Estimates for ideal, clean interfaces

surrogate r2SCAN+rVV10 gives P63/mmc AlTi4N3(0001) on Pm-3m LaZn(110) a work of separation (WoS) of 2.86 J/m².
surrogate r2SCAN+rVV10 predicts that a film of NbB2 (10-11) [P6/mmm] on KLaS2 (0001) [R-3m] (remark: this method failed a lab check: work of separation) has a work of separation (WoS) of 0.37 J/m².
surrogate r2SCAN+rVV10 predicts that a film of PtGe (101) [Pnma] on GaSb (111)A [F-43m] (remark: this method failed a lab check: work of separation) has a work of separation (WoS) of 1.4 J/m².
surrogate r2SCAN+rVV10 gives P63/mmc Ta2AlC(0001) on Pm-3m SrMg(111) a work of separation (WoS) of 2.81 J/m².
surrogate r2SCAN+rVV10 predicts that P-62m CaAgAs(10-10) on P-421m BaS3(100) has a work of separation (WoS) of 1.49 J/m².
surrogate r2SCAN+rVV10 predicts that Cmcm YSi(111) on P4/mbm Nb3Si2(110) has a work of separation (WoS) of 3.16 J/m².
surrogate r2SCAN+rVV10 predicts that a film of ScSb (100) [Fm-3m] on YMg (110) [Pm-3m] has a work of separation (WoS) of 1.63 J/m².
surrogate r2SCAN+rVV10 predicts that a film of TiGa3 (112) [I4/mmm] on LaBO3 (101) [Pnma] (remark: this method failed a lab check: work of separation) has a work of separation (WoS) of 1.1 J/m².
surrogate r2SCAN+rVV10 gives a film of IrO2 (110) [P42/mnm] on SiO2 (001) [I-42d] (remark: this method failed a lab check: work of separation) a work of separation (WoS) of 2.3 J/m².
surrogate r2SCAN+rVV10 gives a film of ZrC (100) [Fm-3m] on Ti3InN (100) [Pm-3m] a work of separation (WoS) of 2.73 J/m².
surrogate r2SCAN+rVV10 predicts that a film of NiTe2 (0001) [P-3m1] on Sr2Sn (001) [Pnma] (remark: this method failed a lab check: work of separation) has a work of separation (WoS) of 1.15 J/m².
surrogate r2SCAN+rVV10 predicts that a film of LuRh2 (110) [Fd-3m] on Y2O3 (110) [Ia-3] (remark: this method failed a lab check: work of separation) has a work of separation (WoS) of 1.78 J/m².
surrogate r2SCAN+rVV10 gives a film of NbN (10-11) [P-6m2] on PdGe (011) [Pnma] a work of separation (WoS) of 2.77 J/m².
surrogate r2SCAN+rVV10 predicts that a film of TiN (100) [Fm-3m] on TiAl (110) [P4/mmm] has a work of separation (WoS) of 2.04 J/m².
surrogate r2SCAN+rVV10 predicts that P63/mmc WSe2(0001) on P-3m1 BaMg2As2(0001) has a work of separation (WoS) of 0.41 J/m².
surrogate r2SCAN+rVV10 gives a film of TaNi2 (001) [I4/mmm] on InSb (100) [F-43m] (remark: this method failed a lab check: work of separation) a work of separation (WoS) of 2.48 J/m².
surrogate r2SCAN+rVV10 predicts that a film of Sb2Te3 (0001) [R-3m] on GeO2 (10-10) [P3121] has a work of separation (WoS) of 0.56 J/m².
surrogate r2SCAN+rVV10 gives a film of LaPb3 (100) [Pm-3m] on Sr3Ti2O7 (001) [I4/mmm] (remark: this method failed a lab check: work of separation) a work of separation (WoS) of 0.79 J/m².
surrogate r2SCAN+rVV10 gives a film of CoPt (100) [P4/mmm] on YGe3 (021) [Cmcm] a work of separation (WoS) of 3.47 J/m².
surrogate r2SCAN+rVV10 gives a film of RbSmO2 (0001) [R-3m] on GdVO4 (100) [I41/amd] a work of separation (WoS) of 0.52 J/m².
surrogate r2SCAN+rVV10 gives the VC (110)–Ta (110) interface (remark: this method has passed no lab check, and failed one on pairs that react) an interfacial cleavage energy of 5.71 J/m².
surrogate r2SCAN+rVV10 gives a film of Nb2Se (001) [C2/m] on NbP (001) [I41md] a work of separation (WoS) of 3.14 J/m².
surrogate r2SCAN+rVV10 predicts that a film of MoC (11-20) [P-6m2] on YSi2 (10-11) [P6/mmm] has a work of separation (WoS) of 2.81 J/m².
surrogate r2SCAN+rVV10 predicts that I-42d CuInTe2(103) on R3m MoS2(0001) has a work of separation (WoS) of 0.18 J/m².